Estimates for ideal, clean interfaces

ML-r²SCAN+rVV10 run on film of LaCuOS(001) on Cu2HgSiTe4(001) finished: work of separation = 1 J/m²
ML-r²SCAN+rVV10 run on Pm-3m Ni3Ge(111) on P-6m2 LiPd(10-10) finished: work of separation = 3.14 J/m²
ML-r²SCAN+rVV10 run on film of Nb3Al2C(100) on W2C(111) finished: work of separation = 5.25 J/m²
ML-r²SCAN+rVV10 run on Fm-3m VH2(110) on Fm-3m ZrN(100) finished: work of separation = 2.32 J/m²
ML-r²SCAN+rVV10 run on I41md NbAs(001) on F-43m ZnSe(110) (remark: this method failed a lab check: work of separation) finished: work of separation = 1.89 J/m²
ML-r²SCAN+rVV10 run on film of Hf(10-10) on ZnTe(100) (remark: this method failed a lab check: work of separation) finished: work of separation = 1.97 J/m²
ML-r²SCAN+rVV10 run on film of Ti5Se4(110) on PtAl(100) finished: work of separation = 1.45 J/m²
ML-r²SCAN+rVV10 run on film of La2O2S(01-11) on MgSiAs2(110) finished: work of separation = 0.76 J/m²
ML-r²SCAN+rVV10 run on film of AlTi4N3(0001) on Ti3O(0001) finished: work of separation = 4.75 J/m²
ML-r²SCAN+rVV10 run on film of PbSe(110) on SrAs(10-10) finished: work of separation = 0.91 J/m²
ML-r²SCAN+rVV10 run on film of CrB(010) on Hf2Si(001) finished: work of separation = 5.59 J/m²
ML-r²SCAN+rVV10 run on film of Tm(10-11) on Pt(111) finished: work of separation = 5.26 J/m²
ML-r²SCAN+rVV10 run on Na(110) coating on WO2(111) (remark: this method has passed no lab check, and failed one on pairs that react) finished: work of separation = 1.07 J/m²
ML-r²SCAN+rVV10 run on film of Sc2S3(001) on Ag2MoO4(110) finished: work of separation = 1.13 J/m²
ML-r²SCAN+rVV10 run on I4/mmm Ba2ZrS4(001) on I4/mmm Rb2CaH4(001) finished: work of separation = 0.28 J/m²
ML-r²SCAN+rVV10 run on film of Rb2PtC2(10-10) on ZnO(10-10) finished: work of separation = 0.54 J/m²
ML-r²SCAN+rVV10 run on film of LiCoO2(10-14) on KN3(112) finished: work of separation = 0.83 J/m²
ML-r²SCAN+rVV10 run on film of YRh2(100) on Ba2PbO4(001) (remark: this method failed a lab check: work of separation) finished: work of separation = 1.73 J/m²
ML-r²SCAN+rVV10 run on film of TaGe2(10-11) on Ta2N(10-10) finished: work of separation = 3.34 J/m²
ML-r²SCAN+rVV10 run on P4/mmm TaRu(111) on Pnnm Pd2B(101) finished: work of separation = 4.05 J/m²
ML-r²SCAN+rVV10 run on film of ZrNi3(10-10) on ZnGeAs2(110) (remark: this method failed a lab check: work of separation) finished: work of separation = 2.74 J/m²
ML-r²SCAN+rVV10 run on film of BaAg5(10-10) on PbS(100) (remark: this method failed a lab check: work of separation) finished: work of separation = 1.18 J/m²
ML-r²SCAN+rVV10 run on film of Ta2C(01-11) on Ta2O5(100) (remark: this method failed a lab check: work of separation) finished: work of separation = 2.15 J/m²
ML-r²SCAN+rVV10 run on P4/mmm PdHg(110) on Fm-3m CdF2(110) (remark: this method failed a lab check: work of separation) finished: work of separation = 0.69 J/m²